Estimated by a model fitted to DFT

We ran estimated HSE on the F_i–As_C complex in cubic diamond (C) and found that its binding energy (positive if they attract) (As_C(+1) + F_i(-1) → As_C–F_i(0)) is 0.89 eV. When the V_Ga–Cd_Ga complex in monoclinic Ga2O3 is calculated with surrogate HSE, the binding energy (positive if they attract) (between neutral defects) is 1.19 eV. When Be on Si's site next to Ge on C's site in 4H-SiC [P63mc] is calculated with surrogate HSE, the binding energy (positive if they attract) (Be_Si(0) + Ge_C(0) → Be_Si–Ge_C(0)) is 2.21 eV. When the H_i–Fe_Zn complex in wurtzite ZnO is calculated with ML-estimated HSE, the binding energy (positive if they attract) (Fe_Zn(0) + H_i(+1) → Fe_Zn–H_i(+1)) is 0.26 eV.